Approximate values: calculated results with some random noise added.

Using approximate HSE06, we find that the highest saddle-point energy for solute jumps for W migration by the vacancy mechanism in TiO2 (I41/amd, anatase, on Ti's site, paired with a vacancy of Ti, charge -2) is about 2.55 eV.
Result for vacancy-assisted diffusion of substitutional Mg on In sites in bixbyite indium sesquioxide (net charge -4) (remark: The guest and the vacancy have formal charges of one sign, so they may repel, and be kept together only by the definition), approximate r²SCAN level, highest saddle-point energy for solute jumps: 2.15 eV.
We consider vacancy-assisted diffusion of substitutional Y on Sc sites in bixbyite scandium(III) oxide (triply negative), for which the approximate HSE06 highest saddle-point energy for solute jumps is about 2.76 eV.
At the approximate r²SCAN level, the highest saddle-point energy for solute jumps for vacancy-assisted diffusion of substitutional Ga on Zn sites in zinc(II) selenide (singly negative) is about 1.44 eV.
Approximate r²SCAN predicts the highest saddle-point energy for solute jumps for vacancy-assisted diffusion of substitutional B on Si sites in fluorite-type cobalt disilicide to be about 1.44 eV.
Here the highest saddle-point energy for solute jumps for vacancy-assisted diffusion of substitutional P on N sites in rock salt zirconium mononitride is given by approximate r²SCAN as about 3.63 eV.
In the approximate r²SCAN description of vacancy-assisted diffusion of substitutional F on O sites in bixbyite scandium(III) oxide (singly positive) (remark: At the highest saddle the closed shell isn't the lowest electronic state), the highest saddle-point energy for solute jumps is 1.99 eV.
System: Se migration by the vacancy mechanism in ZnS (F-43m, zinc-blende, on S's site, paired with a vacancy of S, charge 0) (remark: The r2SCAN search in 64 sites also met a path whose top is at only about 2.9 eV; The lowest form's or the saddle's largest moves, in the smaller cell and then in HSE06, add up to over 0.8 Å, so HSE06's value is less sure); functional: approximate HSE06; highest saddle-point energy for solute jumps: about 2.7 eV.
We report the approximate r²SCAN highest saddle-point energy for solute jumps for Ta migration by the vacancy mechanism in CoSi2 (Fm-3m, fluorite-type, on Co's site, paired with a vacancy of Co) as 2.2 eV.
The approximate HSE06 highest saddle-point energy for solute jumps for vacancy-assisted diffusion of substitutional N on O sites in bixbyite indium sesquioxide (singly positive) is about 0.9 eV.
